These calculated values have been blurred a little, so none is exact

| Crystal | Symmetry | System | Theory | Remark | Result |
|---|---|---|---|---|---|
| monoclinic HfO2 | P21/c | Ca on Hf's site next to Sr on Hf's site | approximate HSE06 hybrid DFT | the host may rearrange around Ca_Hf–Sr_Hf(-2) | charge-state transition level (2−/4−) referenced to the VBM 2.23 eV |
| GaN | - | complex of a gallium vacancy and manganese at the gallium position (V_Ga–Mn_Ga) | approximate HSE06 hybrid DFT | - | pair binding energy (Fermi level at the valence band maximum, energy cost of separating the pair) 0.01 eV |
| InGaZnO4 | #10 | complex of an interstitial hydrogen atom and an indium vacancy (H_i–V_In), ordered mixed crystal | approximate HSE06 hybrid DFT | - | pair binding energy ((V_In–H_i)′′ from V_In′′′ + H_i^•, energy cost of separating the pair) 2.41 eV |
| α-Al2O3 | R-3c | F on O's site next to a vacancy of O | approximate HSE06 hybrid DFT | - | pair binding energy (Fermi level in the middle of the gap, energy cost of separating the pair) -0.02 eV |